Estimates, from a fitted model

Columns: ML-estimated volume modulus [gigapascals]; ML-estimated energy of formation [eV per atom]; ML-estimated melting point [K]; ML-estimated Debye temperature [kelvin]; ML-estimated highest zone-centre phonon frequency [cm⁻¹]
niobium monohydride, 180, -0.23, 1546, 441, 1300
La0.4Ca0.6MnO3, 170, -2.7, 1932, 554, 700
KAl0.56Fe0.44Si2O6, 73, -2.9, 1451, 506, 1100
Al0.52Fe0.48O2H, 150, -2.0, 1243, 721, 2000
gallium trihydride, 9, 0.17, 233, 257, 2500
BeSrPO4F, 90, -3.3, 1597, 525, 1200
AuSBr, 18, -0.11, 538, 121, 420
SmAl0.99Cr0.01O3, 200, -3.7, 2280, 603, 750